Compound; Method; Remark; Effective metal work function [eV]
Ta3Sr on amorphous Al2O3; ML-r2SCAN; "a learned potential made the glass; this method failed a lab check"; 3.26
a-SiO2 with a crystalline W3TaN4 metal gate; ML-r2SCAN; "a learned potential made the glass; this method failed a lab check"; 4.95
a-SiO2 with a crystalline Mg3AlC4 metal gate; ML-r2SCAN; "a learned potential made the glass; this method failed a lab check"; 3.31
a-SiO2 with a Bi3Rh metal gate; ML-r2SCAN; "a learned potential made the glass; this method failed a lab check"; 3.99
a-ZrO2 with a Pb3Ta metal gate; ML-r2SCAN; "a learned potential made the glass; this method failed a lab check"; 4.16
crystalline PtNi on amorphous HfO2 with 7 O/nm² between them; ML-r2SCAN; "a learned potential made the glass; this method failed a lab check"; 6.13
a-HfSiO4 with a ZnPt metal gate; ML-r2SCAN; "a learned potential made the glass; this method failed a lab check"; 4.49
a-ZrO2 with a largely disordered HfPt metal gate; ML-r2SCAN; "a learned potential made the glass; this method failed a lab check"; 3.66
a-HfSiO4 with a crystalline NbZrN2 metal gate; ML-r2SCAN; "a learned potential made the glass; this method failed a lab check"; 4.13
a-HfO2 with a Bi3Sr metal gate, with 7 O/nm² at the interface; ML-r2SCAN; "a learned potential made the glass; this method failed a lab check"; 4.55
a-HfSiO4 with a HfSb metal gate; ML-r2SCAN; "a learned potential made the glass; this method failed a lab check"; 4.24
largely disordered Os3Ba on amorphous HfO2; ML-r2SCAN; "a learned potential made the glass; this method failed a lab check"; 3.49
a-HfO2 with a crystalline CuTa metal gate, with 4.5 O/nm² at the interface; ML-r2SCAN; "a learned potential made the glass; this method failed a lab check"; 4.18
a-Al2O3 with a crystalline MoCrN2 metal gate, with 4.5 O/nm² at the interface; ML-r2SCAN; "a learned potential made the glass; this method failed a lab check"; 5.46
a-HfO2 with a Ti3Mo metal gate; ML-r2SCAN; "a learned potential made the glass; this method failed a lab check"; 3.59
crystalline Mo3Ta on amorphous HfO2; ML-r2SCAN; "a learned potential made the glass; this method failed a lab check"; 3.91
a-ZrO2 with a largely disordered BeCa metal gate; ML-r2SCAN; "a learned potential made the glass; this method failed a lab check"; 3.50
a-HfSiO4 with a crystalline Be metal gate; ML-r2SCAN; "a learned potential made the glass; this method failed a lab check"; 4.34
a-Al2O3 with a crystalline HfRu metal gate; ML-r2SCAN; "a learned potential made the glass; this method failed a lab check"; 3.91
LaTc on amorphous HfO2; ML-r2SCAN; "a learned potential made the glass; this method failed a lab check"; 3.30
largely disordered Al3Ir on amorphous Al2O3 with 4.5 O/nm² between them; ML-r2SCAN; "a learned potential made the glass; this method failed a lab check"; 3.58
a-Al2O3 with a Ca3Tc metal gate; ML-r2SCAN; "a learned potential made the glass; this method failed a lab check"; 3.28
a-SiO2 with a crystalline Hf3WC4 metal gate; ML-r2SCAN; "a learned potential made the glass; this method failed a lab check"; 3.84
a-Al2O3 with a LuLa metal gate; ML-r2SCAN; "a learned potential made the glass; this method failed a lab check"; 3.42